Surrogate-model predictions:

ML-r²SCAN+rVV10 with HSE06 band edges run on Tc(101̄0) (P6₃/mmc) on a BiO₂(001) (C2/c) substrate (remark: this method failed a lab check) finished: n-type barrier height = 0.2 eV